{"formula": "C16H2Br2F10N4", "sg": "#2", "xc": "ML-r2SCAN+rVV10", "elastic constant (C11) [GPa]": 25}
{"formula": "ZnZr6N3", "sg": "#11", "xc": "ML-r²SCAN", "elastic constant (C11) [GPa]": 275}